NaLa5Ni2Te10 (R3m) by ML-r2SCAN+rVV10, quasi-harmonic to first order -> r2SCAN-calculated average linear thermal expansivity at T = 300 K 13.3 10⁻⁶/K
Ag3SbSe2O2 (Pmn21) by ML-DFT (r2SCAN) -> direction-averaged coefficient of linear thermal expansion (CLTE) at 300 K 11.5 10⁻⁶/K